Estimated by a model fitted to DFT

With ML-predicted r2SCAN+rVV10, we obtain for Sr (001)/B-terminated YB2 (0001) (remark: this method has passed no lab check, and failed one on pairs that react) a work of separation of 2.9 J/m².

Calculations on Fd-3m ZnAl2O4 (110) on a F-43m AlP (110) substrate with ML-predicted r2SCAN+rVV10 yield a work of separation of 1.8 J/m².

Calculations on P-3m1 HfS2 (0001) on a Pnnm RuAs2 (010) substrate with ML-predicted r2SCAN+rVV10 yield a work of separation of 0.36 J/m².

With ML-predicted r2SCAN+rVV10, we obtain for Fm-3m VH2(110) on Cmcm TaB(010) a work of separation of 3.93 J/m².

Calculations on Pm-3m ThTe (111) on a P6_3/mmc MoS2 (0001) substrate with ML-predicted r2SCAN+rVV10 (remark: this method failed a lab check: work of separation) yield a work of separation of 1.65 J/m².

Calculations on P4/nmm TmOI (001) on a Fdd2 PtF4 (010) substrate with ML-predicted r2SCAN+rVV10 yield a work of separation of 0.21 J/m².

With ML-predicted r2SCAN+rVV10, we obtain for P63/mmc AuSn(0001) on Fm-3m Rh(111) a work of separation of 2.87 J/m².

With ML-predicted r2SCAN+rVV10, we obtain for P-6m2 ZrTe(10-10) on P-43m Cu3TaSe4(100) (remark: this method failed a lab check: work of separation) a work of separation of 0.64 J/m².

With ML-predicted r2SCAN+rVV10, we obtain for Al (111)/MgO (110) (remark: this method failed a lab check: a work of adhesion's change between two substrates) a work of separation of 1.89 J/m².

With ML-predicted r2SCAN+rVV10, we obtain for P4/nmm TaMoN (001) on an I-42d AgInS2 (101) substrate (remark: this method failed a lab check: work of separation) a work of separation of 1.24 J/m².

With ML-predicted r2SCAN+rVV10, we obtain for P4/mbm YB4(110) on Amm2 BaTiO3(100) (remark: this method failed a lab check: work of separation) a work of separation of 2.68 J/m².

With ML-predicted r2SCAN+rVV10, we obtain for P6/mmm SrPd5 (0001) on a Pm-3m PrCd (111) substrate a work of separation of 4.05 J/m².

Calculations on Pmn21 Ag3AsS4(010) on P-3m1 CaI2(0001) with ML-predicted r2SCAN+rVV10 yield a work of separation of 0.21 J/m².

Calculations on P4/mmm PdHg (101) on a Fm-3m Fe3Al (100) substrate with ML-predicted r2SCAN+rVV10 yield a work of separation of 2.65 J/m².

With ML-predicted r2SCAN+rVV10, we obtain for P-3m1 Ti2O (01-11) on a P6_3/mmc Cr2AlC (10-10) substrate a work of separation of 2.34 J/m².

Calculations on P6_3/mmc V2AlC (0001) on a P-6m2 WC (11-20) substrate with ML-predicted r2SCAN+rVV10 yield a work of separation of 6.1 J/m².

Calculations on R-3m RbHoO2 (0001) on an I-42d AgInSe2 (101) substrate with ML-predicted r2SCAN+rVV10 yield a work of separation of 0.39 J/m².

With ML-predicted r2SCAN+rVV10, we obtain for Cmcm FeAl6 (001) on a Pm-3m MgAu (100) substrate a work of separation of 2.55 J/m².

Calculations on Pm-3m YbPd(111) on Pnma Ni3B(001) with ML-predicted r2SCAN+rVV10 yield a work of separation of 3.37 J/m².

Calculations on Pn-3m SiC2N4 (110) on an I-42d AgInSe2 (101) substrate with ML-predicted r2SCAN+rVV10 yield a work of separation of 0.39 J/m².

With ML-predicted r2SCAN+rVV10, we obtain for Cmcm ZrSi2 (021) on a Cmcm FeAl6 (001) substrate a work of separation of 2.59 J/m².

Calculations on Pm-3m MgPd (110) on a P6/mmm VB2 (10-12) substrate with ML-predicted r2SCAN+rVV10 yield a work of separation of 2.83 J/m².

Calculations on P2_13 FeSi (100) on a Pm-3m Na3OCl (100) substrate with ML-predicted r2SCAN+rVV10 yield a work of separation of 1.91 J/m².

Calculations on Fm-3m Cu(111) on Fm-3m TiC(100) with ML-predicted r2SCAN+rVV10 yield a work of separation of 2.51 J/m².

Calculations on Pb (111)/TiAl-terminated Ti3AlN (001) with ML-predicted r2SCAN+rVV10 (remark: this method has passed no lab check, and failed one on pairs that react) yield a work of separation of 1.64 J/m².

With ML-predicted r2SCAN+rVV10, we obtain for CuPd (110)/KCl (001) (remark: this method failed a lab check: a work of adhesion's change between two substrates) a work of separation of 0.54 J/m².

With ML-predicted r2SCAN+rVV10, we obtain for Mg (0001)/ZnF2 (100) (remark: this method has passed no lab check, and failed one on pairs that react) a work of separation of 1.3 J/m².

With ML-predicted r2SCAN+rVV10, we obtain for P6_3/mmc LaSeF (10-10) on a R3c BiFeO3 (11-20) substrate a work of separation of 0.83 J/m².

Calculations on P6/mmm HfB2 (0001) on a Pm-3m Pd3Sn (111) substrate with ML-predicted r2SCAN+rVV10 yield a work of separation of 4.37 J/m².

With ML-predicted r2SCAN+rVV10, we obtain for R-3m CaCN2(01-12) on R-3m B(01-12) a work of separation of 1.67 J/m².

Calculations on Cmcm CaAg (001) on a P2_1/c Co2Al9 (101) substrate with ML-predicted r2SCAN+rVV10 yield a work of separation of 2.01 J/m².

Calculations on P2/c ScNbO4 (010) on an I4/mmm SrO2 (001) substrate with ML-predicted r2SCAN+rVV10 yield a work of separation of 1.02 J/m².